Estimates only: a machine-learned model predicted what each named method would give, and no value below is a calculation or measurement. Some random noise has been added.

For the defect-pair binding energy for one F atom in place of a host Ge atom immediately neighbouring the B_i defect in SiGe (F-43m) (remark: all defects neutral), the ML-predicted HSE06 value is 4.0 eV.
Based on ML-predicted r2SCAN, the interface segregation energy for a substitutional P atom sitting between the Zr3In film and the Si(001) surface (remark: an idealized interface) is estimated at -1.1 eV.
Note on the 1NN complex of substitutional C on the O site with Pd occupying one Sr site in tetragonal SrTiO3: binding energy (energy released when two neutral defects form a neutral pair) with ML-predicted HSE06 is about 3.0 eV.
Using ML-predicted r2SCAN, we find that the energy of segregation (dopant at the optimal interface site minus dopant in the semiconductor) for HfW2 (relaxed from COD 1538989) on Ge(001) with Be on a host lattice site at the interface (remark: an idealized interface) is -1.08 eV.
In the ML-predicted HSE06 description of a complex of a substitutional Cl atom and a substitutional P atom at nearest-neighbour separation in Ge (Fd-3m) (remark: all defects neutral), the defect-defect binding energy is 1.4 eV.
We report the ML-predicted r2SCAN+rVV10 work of separation (relaxed separated slabs minus the joined interface, per unit area, with the impurity on its preferred side) for the Ba(110)/TaN-ended ε-Fe2N-type Ta2N(10-11) interface with 9.9e14 Si atoms per square centimetre (remark: this method has passed no lab check, and failed one on pairs that react) as 1.96 J/m².
Q: What is the ML-predicted HSE06 binding energy (separated minus paired, all defects neutral) for an extra N atom between lattice sites directly beside the Nb_Al substitutional defect in α-Al2O3? A: 6.3 eV.
Method: ML-predicted r2SCAN+rVV10; property: relaxed separation energy per unit area; structure: a film of Cu3Au(111) on rutile-type TiO2(110) with 1.4e15 H atoms per square centimetre at the interface (remark: this method failed a lab check: a work of adhesion's change between two substrates); value: about 1.0 J/m2.
For a system consisting of the Li_i defect at the interface between Nb3Ge and Si(111) (remark: an idealized interface), the ML-predicted r2SCAN dopant segregation energy (positive if the dopant prefers the semiconductor interior to every interface site) is about -0.7 eV.
At the ML-predicted HSE06 level, the neutral complex binding energy for interstitial vanadium as a nearest neighbour of the Pt_Ge substitutional defect in Ge is 1.5 eV.
The predicted relaxed work of separation (cost per unit area of detaching the film, with the impurity on the more favourable face) for Au(111) deposited over B at 0.85 monolayer coverage on rhombohedral trifluoride-type AlF3(11-20) (remark: this method failed a lab check: a work of adhesion's change between two substrates), using ML-predicted r2SCAN+rVV10, is about 0.4 J/m².
Property: dopant segregation energy (positive if the dopant prefers the semiconductor interior to every interface site); system: one Mn atom in an interstitial position sitting between the HfOs (relaxed from COD 1523505) film and the Si(110) surface (remark: an idealized interface); ML-predicted r2SCAN value: -2.86 eV.
If you need the neutral-pair binding energy (positive when the pair is more stable than its separate neutral parts) for the Si_O substitutional defect in the first coordination shell of O at an interstitial site in Sc2O3, ML-predicted HSE06 gives 4.7 eV.
ML-predicted HSE06 | a dopant-vacancy complex of composition B2Se2V in silicon | overall cluster binding energy (all species neutral, positive when more stable than the fully separated parts) | 7.0 eV
